Estimates for ideal, clean interfaces

Mg(10-11) on top of CrO₂(110) / estimated r2SCAN+rVV10 / ideal work of separation: 3.4 J m-2
Cmcm ScSi(111) on Im-3m Ta(100) / estimated r2SCAN+rVV10 / ideal work of separation: 3.3 J m-2
Fd-3m MgCu2(100) on Fm-3m Cs2SnCl6(110) / estimated r2SCAN+rVV10 (remark: this method failed a lab check: work of separation) / ideal work of separation: 0.9 J m-2
PtSe₂(0001) on top of WB(112) / estimated r2SCAN+rVV10 / ideal work of separation: 1.1 J m-2